Mg substituting for Cu in CuFSSr (space group P4/nmm, No. 129) was studied in ML-r2SCAN with HSE06 band edges (remark: further charges may be stable), where its (1+/0) CTL above the VBM equals 2.64 eV.
Within ML-HSE06, La substituting for Ba in BaLi2O7Pa2 (space group I4/mmm, No. 139) (remark: further charges may be stable) is found to have a (1+/0) CTL above the VBM of 4.10 eV.
Sn substituting for In in In2O6Sr3 (space group I4/mmm, No. 139) was studied in ML-DD-RSH-CAM (remark: further charges may be stable), where its (1+/0) CTL above the VBM equals 3.53 eV.
Within ML-DD-RSH-CAM, Br substituting for O in Lu2SiO5 (LSO) (space group C2/c, No. 15) (remark: further charges may be stable) is found to have a (1+/0) CTL above the VBM of 6.92 eV.
Ag vacancy in Ag2WO4 (space group P-1) was studied in ML-HSE06 (remark: further charges may be stable), where its (1+/0) CTL above the VBM equals 0.14 eV.
Tl on Mg's site in Mg3TlGaO6 (space group R3m) was studied in ML-HSE06 (remark: further charges may be stable), where its (1+/0) CTL above the VBM equals 2.49 eV.
Within ML-r2SCAN with HSE06 band edges, a Sr-site vacancy in CuInS3Sr (space group P21/m, No. 11) (remark: further charges may be stable) is found to have a (1+/0) CTL above the VBM of 0.06 eV.
Br substituting for Te in BaTe2 (barium ditelluride) (space group I4/mcm, No. 140) was studied in ML-HSE06 (remark: further charges may be stable), where its (1+/0) CTL above the VBM equals 0.11 eV.